Surrogate-model predictions

bixbyite indium oxide, zinc substituting for indium complexed with lutetium substituting for indium | ML-predicted HSE | binding energy Eb (positive if bound) for (Lu(In)–Zn(In))^0 formed from Lu(In)^0 + Zn(In)^0: 0.15 eV
rutile TiO2 (P42/mnm), Al on Ti's site next to Sb on Ti's site | ML-predicted HSE | binding energy Eb (positive if bound) for neutral pair from neutral constituents: 2.81 eV
zinc-blende GaP (F-43m), In on Ga's site next to Ni on Ga's site | ML-HSE | binding energy Eb (positive if bound) for (In(Ga)–Ni(Ga))^- formed from In(Ga)^0 + Ni(Ga)^-: 0.01 eV
alpha-quartz silica (P3221), interstitial hydrogen complexed with a silicon vacancy defect | ML-estimated HSE | binding energy Eb (positive if bound) for EF = Ev + Eg/2: 3.93 eV
ordered Hf0.5Zr0.5O2 (Pc), yttrium substituting for zirconium complexed with antisite oxygen on the zirconium sublattice, ordered alloy | ML-HSE | binding energy Eb (positive if bound) for neutral pair from neutral constituents: 1.47 eV
rutile germanium dioxide (P42/mnm), silicon substituting for oxygen complexed with selenium substituting for oxygen | estimated HSE | binding energy Eb (positive if bound) for (Se(O)–Si(O))^2+ formed from Se(O)^0 + Si(O)^2+: 1.32 eV
hafnium silicate (I41/amd), interstitial beryllium complexed with carbon substituting for oxygen | surrogate HSE | binding energy Eb (positive if bound) for (C(O)–Be(i))^+ formed from C(O)^- + Be(i)^2+: 2.51 eV
cadmium telluride, tungsten substituting for cadmium complexed with iodine substituting for tellurium | ML-predicted HSE | binding energy Eb (positive if bound) for (I(Te)–W(Cd))^0 formed from I(Te)^+ + W(Cd)^0 + e⁻: 0.34 eV
A-type lanthanum oxide, interstitial lithium complexed with lithium substituting for lanthanum | ML-estimated HSE | binding energy Eb (positive if bound) for (Li(La)–Li(i))^- formed from Li(La)^2- + Li(i)^+: 0.97 eV
wurtzite GaN (P63mc), Al on Ga's site next to Se on N's site | estimated HSE | binding energy Eb (positive if bound) for (Al(Ga)–Se(N))^+ formed from Al(Ga)^0 + Se(N)^+: -0.09 eV
gallium arsenide, nitrogen substituting for arsenic complexed with aluminum substituting for gallium | surrogate HSE | binding energy Eb (positive if bound) for n-type limit, EF = Ec: 0.27 eV
m-hafnium oxide, interstitial potassium complexed with an oxygen vacancy defect | estimated HSE | binding energy Eb (positive if bound) for EF = Ev + Eg/2: 0 eV
CaF2 (Fm-3m), P on Ca's site next to interstitial Cr | ML-estimated HSE | binding energy Eb (positive if bound) for (P(Ca)–Cr(i))^2+ formed from P(Ca)^+ + Cr(i)^+: 0.85 eV
indium phosphide, interstitial fluorine complexed with gallium substituting for phosphorus | ML-estimated HSE | binding energy Eb (positive if bound) for (Ga(P)–F(i))^- formed from Ga(P)^0 + F(i)^-: 0.54 eV
alpha-tin monoxide, zirconium substituting for tin complexed with tantalum substituting for tin | ML-estimated HSE | binding energy Eb (positive if bound) for p-type limit, EF = Ev: 0.06 eV
diamond (carbon), interstitial potassium complexed with a substitutional magnesium dopant | estimated HSE | binding energy Eb (positive if bound) for neutral pair from neutral constituents: 5.95 eV